Task: estimate the ML-r²SCAN result for ZnCaZr8(PO4)12 (space group P-1).
Answer: E$_{CB2}$ − E$_{CB1}$ 0.03 eV

Q: What does ML-r²SCAN+rVV10 give for Bi2 Br9 Rb3 (space group P$\bar{3}$m1)?
A: The E$_{CB2}$ − E$_{CB1}$ is 0.32 eV.

Task: estimate the ML-r²SCAN+rVV10 result for Ba1 Ge1 O2 (space group C222).
Answer: E$_{CB2}$ − E$_{CB1}$ 0.50 eV

Task: estimate the ML-r²SCAN+rVV10 result for F4 Ge1 Ra1 (space group P4/mbm).
Answer: E$_{CB2}$ − E$_{CB1}$ 0.17 eV